A fitted model's guesses for possibly hypothetical materials (not calculations):

ML-DFT (r2SCAN) gives the (001) surface of NdGa2Al2 in I4/mmm a work function of 3.2 eV.